Neural-network predictions for possibly hypothetical materials (not calculations):

Formula  Symmetry  Method  Estimated minimum direct energy gap [eV]
Ca3Si8O15  Pna21  ML-HSE06  4.3
TlAlMo₂O₈  Pnma  ML-HSE06  5.0
Ca₂ICl₃  Pmm2  ML-r²SCAN+rVV10  4.6
Li2PbSiSe4  Cm  ML-HSE06  2.6
Tl₂NpF₆  P3̄1m  ML-HSE06  3.9
Cr4Mo2O9  P-3c1  ML-HSE06  2.5
Ti₆V₁₃N₂O₃₃  C2  ML-r²SCAN+U+rVV10  0.5
CsGeBiTeS  Pca2₁  ML-HSE06  1.3
Lu2MgGeO6  P42/nnm  ML-r²SCAN+rVV10  4.2
VC₂O₇  P2₁/c  ML-r²SCAN+U+rVV10  1.3
CsMnSiOsO₈  P312  ML-r²SCAN+U  0.7
Cs2Ge4O9  C2/m  ML-GW (G0W0@r²SCAN)  6.1